Neural-network predictions for real and hypothetical materials

Formula, Method, Remark, Formation energy [eV/atom]
"a-As–Te–Se (36 at.% As, 16 at.% Te and 48 at.% Se)", ML-r²SCAN+D3, a learned potential made the glass, 0.01
"a-Ge–Si–Sb–Se (15 at.% Ge, 13 at.% Si, 16 at.% Sb and 56 at.% Se)", ML-r²SCAN+D3, a learned potential made the glass, -0.22
"a-Ga–Sb–Te–Se (13 at.% Ga, 13 at.% Sb, 57 at.% Te and 17 at.% Se)", ML-r²SCAN+D3, a learned potential made the glass, -0.12
a-AlTaLaOx (Al:Ta:La = 46:28:26), ML-r2SCAN, a learned potential made the glass, -3.27
amorphous Ge34Te34Se32, ML-r²SCAN+D3, a learned potential made the glass, -0.05
amorphous As71Sr29 oxynitride with 18% N, ML-r2SCAN, a learned potential made the glass, -1.97
"a-Ge–Si–As–S (34 at.% Ge, 25 at.% Si, 28 at.% As and 13 at.% S)", ML-r²SCAN+D3, a learned potential made the glass, -0.10
a-SiMgSrOx (Si:Mg:Sr = 55:29:16), ML-r2SCAN, a learned potential made the glass, -3.02